Predictions of a model fitted to DFT for materials that may not exist

Task: estimate the ML-r²SCAN with HSE06 band edges result for a missing gallium atom (VGa) in As₄BeGa₄Se (R3m) (remark: further charges may be stable).
Answer: transition level above valence band (0/-1) 0.2 eV

Q: What does ML-r²SCAN with HSE06 band edges give for Cl on O's site in Ge(SeO3)2 (P21/c) (remark: further charges may be stable)?
A: The transition level above valence band (0/-1) is 4.2 eV.

Task: estimate the ML-HSE06 hybrid DFT result for a chlorine substitutional on oxygen (ClO) in minrecordite (C₂CaO₆Zn) (remark: further charges may be stable).
Answer: transition level above valence band (0/-1) 4.2 eV

Q: What does ML-r²SCAN with HSE06 band edges give for cerium on the strontium site (CeSr) in BaCeO₆SrZr (P2₁) (remark: further charges may be stable)?
A: The transition level above valence band (0/-1) is 3.9 eV.

Q: What does ML-HSE06 hybrid DFT give for a tantalum interstitial (Taᵢ) in N₃Sr₂Ta (C2/c) (remark: further charges may be stable)?
A: The transition level above valence band (0/-1) is 2.8 eV.

Q: What does ML-r²SCAN with HSE06 band edges give for hydrogen in an interstitial position (Hᵢ) in Lu₂O₆W (P2₁2₁2₁) (remark: further charges may be stable)?
A: The transition level above valence band (0/-1) is 4.6 eV.

Task: estimate the ML-HSE06 hybrid DFT result for a molybdenum substitutional on arsenic (MoAs) in AsBePSn (I2₁2₁2₁) (remark: further charges may be stable).
Answer: transition level above valence band (0/-1) 0.9 eV

Task: estimate the ML-DD-RSH-CAM result for a fluorine substitutional on selenium (FSe) in As₂S₂Se (P2₁/c) (remark: further charges may be stable).
Answer: transition level above valence band (0/-1) 1.5 eV

Q: What does ML-HSE06 hybrid DFT give for a magnesium substitutional on scandium (MgSc) in SbScSe₃ (R3m) (remark: further charges may be stable)?
A: The transition level above valence band (0/-1) is 0.0 eV.

Task: estimate the ML-DD-RSH-CAM result for sodium on the rhenium site (NaRe) in Na₂Re₃S₆ (C2/c) (remark: further charges may be stable).
Answer: transition level above valence band (0/-1) 0.8 eV

Task: estimate the ML-r²SCAN with HSE06 band edges result for Cr on Sc's site in Sc2Se3 (Fddd) (remark: further charges may be stable).
Answer: transition level above valence band (0/-1) 1.2 eV

Task: estimate the ML-HSE06 hybrid DFT result for O on N's site in Sr2VN3 (C2/c) (remark: further charges may be stable).
Answer: transition level above valence band (0/-1) 2.7 eV

Task: estimate the ML-r²SCAN+rVV10 with HSE06 band edges result for a nitrogen substitutional on selenium (NSe) in ordered BaSe₀.₅S₀.₅ (R-3m) (remark: further charges may be stable).
Answer: transition level above valence band (0/-1) 1.9 eV

Q: What does ML-HSE06 hybrid DFT give for Co on Os's site in OsF4 (Fdd2) (remark: further charges may be stable)?
A: The transition level above valence band (0/-1) is 1.1 eV.

Q: What does ML-r²SCAN with HSE06 band edges give for a carbon substitutional on arsenic (CAs) in As₂Ga₂Sr (P2/m) (remark: further charges may be stable)?
A: The transition level above valence band (0/-1) is 0.0 eV.

Task: estimate the ML-HSE06 hybrid DFT result for interstitial O in K8Ta2O9 (P-1) (remark: further charges may be stable).
Answer: transition level above valence band (0/-1) 2.3 eV